ML-r2SCAN+rVV10 predicts that a-(SiO2)0.895(B2O3)0.083(Ta2O5)0.022 (remark: a learned potential made the glass) has an E-modulus of 57 GPa. ML-DFT-r2SCAN predicts that Fe64Mo16P20 amorphous alloy (at.%) (remark: a learned potential made the glass; the modulus is about 15% above a fully relaxed glass's) has an E-modulus of 153 GPa. ML-r2SCAN+rVV10 gives a-Si0.95Hf0.05O0.898N0.735 (remark: a learned potential made the glass) an E-modulus of 151 GPa. ML-DFT-r2SCAN gives amorphous Fe71B19Nb10 (remark: a learned potential made the glass; the modulus is about 15% above a fully relaxed glass's) an E-modulus of 168 GPa. ML-r2SCAN+rVV10 gives amorphous Ti76Y24 oxide (remark: a learned potential made the glass) an E-modulus of 123 GPa. ML-r2SCAN+rVV10 predicts that a-Ta0.77Hf0.23O1.735N0.434 (remark: a learned potential made the glass) has an E-modulus of 125 GPa. ML-r2SCAN+rVV10 gives amorphous Ge69Lu23Hf8 oxide (remark: a learned potential made the glass) an E-modulus of 77 GPa. ML-r2SCAN+rVV10 gives a-Si16B8C57N19 (at.%, 2.637 g/cc) (remark: a learned potential made the glass) an E-modulus of 268 GPa. ML-r2SCAN+rVV10 predicts that a-(ZrO2)0.764(HfO2)0.147(La2O3)0.047(SiO2)0.042 (remark: a learned potential made the glass) has an E-modulus of 131 GPa. ML-r2SCAN+rVV10 gives amorphous Ge32Se51S17 (remark: a learned potential made the glass) an E-modulus of 15.2 GPa. ML-r2SCAN+rVV10 gives a-Ga21Ge32Te47 (at.%) (remark: a learned potential made the glass) an E-modulus of 35.3 GPa. ML-DFT-r2SCAN predicts that amorphous Ni66Nb25Zr9 (remark: a learned potential made the glass; the modulus is about 15% above a fully relaxed glass's) has an E-modulus of 128 GPa.